These calculated values have been blurred a little, so none is exact

Q: What does approximate HSE06 give for a nearest-neighbor Hf_{Al}–V_{N} pair in wurtzite aluminum nitride in P63mc, hexagonal?
A: The (+/2+) double donor level above the valence band is 2.86 eV.

Task: estimate the approximate HSE06 result for a nearest-neighbor Sc_{Hf}–Sr_{Hf} pair in m-hafnium oxide (remark: the host may rearrange around Sc_Hf–Sr_Hf(0); the host may rearrange around Sc_Hf–Sr_Hf(-1)).
Answer: (-/0) acceptor level above the valence band 0.84 eV

Task: estimate the approximate HSE06 result for a nearest-neighbor C_{O}–Y_{Hf} pair in monoclinic ordered Hf0.5Zr0.5O2 in Pc, monoclinic (alloy with ordered site occupancy) (remark: the host may rearrange around C_O–Y_Hf(+3)).
Answer: (+/3+) transition level above the valence band 3.27 eV

Task: estimate the approximate HSE06 result for a nearest-neighbor Al_{Zr}–C_{O} pair in monoclinic zirconia (remark: the host may rearrange around Al_Zr–C_O(+5); Al_Zr–C_O(+5) may not be converged).
Answer: (3+/5+) transition level above the valence band 2.2 eV

Q: What does approximate HSE06 give for interstitial Fe in diamond cubic Si in Fd-3m?
A: The (0/+) donor level above the valence band is 0.31 eV.

Task: estimate the approximate HSE06 result for a nearest-neighbor Mo_{In}–Sn_{In} pair in bixbyite indium oxide in Ia-3, cubic.
Answer: (2+/3+) triple donor level above the valence band 2.19 eV

Q: What does approximate HSE06 give for a nearest-neighbor Mn_{Ga}–S_{N} pair in wurtzite gallium nitride in P63mc, hexagonal?
A: The (0/+) donor level above the valence band is 1.27 eV.

Q: What does approximate HSE06 give for a nearest-neighbor Ge_{Y}–O_{i} pair in cubic yttrium oxide in Ia-3, cubic (remark: Ge_Y–O_i(-1) is lower with its parts further apart)?
A: The (3-/-) transition level above the valence band is 3.62 eV.

Q: What does approximate HSE06 give for a nearest-neighbor B_{Si}–B_{Si} pair in quartz (silica) in P3221, trigonal (remark: the host may rearrange around B_Si–B_Si(0))?
A: The (-/0) acceptor level above the valence band is 2.94 eV.

Task: estimate the approximate HSE06 result for a nearest-neighbor Be_{In}–O_{P} pair in zinc-blende indium phosphide.
Answer: (0/2+) transition level above the valence band -0.15 eV

Task: estimate the approximate HSE06 result for a nearest-neighbor C_{O}–V_{O} pair in corundum (alumina).
Answer: (0/+) donor level above the valence band 4.5 eV